Estimated by a model fitted to DFT

Q: What does estimated HSE06 give for boron substituting for aluminum paired with fluorine replacing an oxygen atom in α-Al2O3?
A: The binding energy (positive if they attract) (between neutral defects) is 1.93 eV.

Q: What does surrogate hybrid DFT (HSE06) give for interstitial vanadium diffusion in monoclinic O2Zr [P21/c] (3+ charge state)?
A: The migration barrier is 2.32 eV.